Machine-learning estimates, not calculations

* Pm-3m Ba3SnO(100) on Cmcm ScGe(111): ML-r²SCAN+rVV10 work of interfacial separation 1.36 J/m2
* Ti₃Ge(110) on top of PtCoO₂(0001): ML-r²SCAN+rVV10 work of interfacial separation 6.41 J/m2
* Ni(111) on top of NiAl(111): ML-r²SCAN+rVV10 work of interfacial separation 4.05 J/m2
* Tl(0001) deposited on K-terminated cubic perovskite-structured KMgF₃(001): ML-r²SCAN+rVV10 (remark: this method failed a lab check: a work of adhesion's change between two substrates) work of separation (WoS) 0.25 J/m2